ML estimates (not first-principles results).

When HfNiRhIr intermetallic (space group No. 47) is calculated with ML-r²SCAN, the interband contribution to ε_2 at 3 eV is 26.5.